| Formula | Space group | Theory | Elastic stiffness C13 [GPa] |
|---|---|---|---|
| AlCdSr₂Te₅ | #36 | ML-r2SCAN+rVV10 | 26 |
| ordered Sr₂GaSi₁.₅Ge₁.₅Ir₄ | #115 | ML-r2SCAN meta-GGA | 111 |
| PtPd₈Ca₂Sr | #2 | ML-r2SCAN meta-GGA | 81 |
| NiHfAs₂ | #129 | ML-r2SCAN meta-GGA | 106 |